# Output of a DFT surrogate (not simulated directly)

Crystal, Space group, Theory, Predicted band gap [eV]
CuBr2, "Pbcn, no. 60", ML-r2SCAN, 0.69